Estimated by a model fitted to DFT

## 4H-silicon carbide, Va_Si-mediated I_Si diffusion, 1+ charge state
ML-predicted r2SCAN results
migration barrier: 5.67 eV